Estimates for ideal, clean interfaces

[ML-estimated r2SCAN+rVV10] Ba₂SnO₄(001)/Ba₂BiSbO₆(011̄2) interface: work of separation = 0.84 J/m²
[ML-estimated r2SCAN+rVV10] Na(110)/NdPdBi(110) interface (remark: this method failed a lab check: work of separation): work of separation = 1 J/m²
[ML-estimated r2SCAN+rVV10] MgBr₂(0001)/KLaO₂(0001) interface: work of separation = 0.15 J/m²
[ML-estimated r2SCAN+rVV10] Ba(110)/Mg-ended MgB₂(0001) interface (remark: this method has passed no lab check, and failed one on pairs that react): work of separation = 1.07 J/m²
[ML-estimated r2SCAN+rVV10] Fm-3m Co2MnSi(110) on P-3m1 MgBr2(0001) (remark: this method failed a lab check: work of separation): work of separation = 0.28 J/m²
[ML-estimated r2SCAN+rVV10] PtAl(111)/Rb₂PtCl₆(111) interface (remark: this method failed a lab check: work of separation): work of separation = 0.86 J/m²
[ML-estimated r2SCAN+rVV10] Ca(001) on Al-ended Ti2AlC(0001) (211 MAX structure) (remark: this method has passed no lab check, and failed one on pairs that react): work of separation = 1.51 J/m²
[ML-estimated r2SCAN+rVV10] TaP(103)/HfN(100) interface: work of separation = 2.34 J/m²
[ML-estimated r2SCAN+rVV10] Mg₄Nb₂O₉(0001)/AlSb(111)B interface: work of separation = 1.42 J/m²
[ML-estimated r2SCAN+rVV10] Fe₃Al(100)/Hf₂Si(211) interface: work of separation = 3.85 J/m²
[ML-estimated r2SCAN+rVV10] RuAl(100)/HfN(100) interface: work of separation = 4.07 J/m²
[ML-estimated r2SCAN+rVV10] PdGa(110)/Rb₂Se(110) interface (remark: this method failed a lab check: work of separation): work of separation = 0.79 J/m²
[ML-estimated r2SCAN+rVV10] YB₆(110)/CuAu(110) interface: work of separation = 2.47 J/m²
[ML-estimated r2SCAN+rVV10] P-3m1 ZrS2(0001) on P3121 GaAsO4(0001): work of separation = 0.49 J/m²
[ML-estimated r2SCAN+rVV10] Nb₂AlC(0001)/TlI(111) interface (remark: this method failed a lab check: work of separation): work of separation = 1.33 J/m²
[ML-estimated r2SCAN+rVV10] Y₄C₅(010)/Sr₃GaN₃(0001) interface (remark: this method failed a lab check: work of separation): work of separation = 1.92 J/m²
[ML-estimated r2SCAN+rVV10] V(110)/Bi₂Al₄O₉(100) interface (remark: this method failed a lab check: work of separation): work of separation = 0.49 J/m²
[ML-estimated r2SCAN+rVV10] Cu₂ZnSnS₄(100)/CuAlS₂(110) interface: work of separation = 0.57 J/m²
[ML-estimated r2SCAN+rVV10] Rh₂P(110)/InSb(100) interface (remark: this method failed a lab check: work of separation): work of separation = 1.74 J/m²
[ML-estimated r2SCAN+rVV10] P4/mbm Nb3B2(100) on P63/mcm Y5Si3(10-10): work of separation = 3.33 J/m²
[ML-estimated r2SCAN+rVV10] WN(0001)/TaGe₂(101̄1) interface: work of separation = 4.53 J/m²
[ML-estimated r2SCAN+rVV10] Fm-3m Pd(111) on R32 Ni3Se2(01-12): work of separation = 2.05 J/m²
[ML-estimated r2SCAN+rVV10] Ti₃Ge(110)/Pb(110) interface: work of separation = 1.8 J/m²
[ML-estimated r2SCAN+rVV10] In(101)/AlF₃(101̄0) interface (remark: this method failed a lab check: a work of adhesion's change between two substrates): work of separation = 0.2 J/m²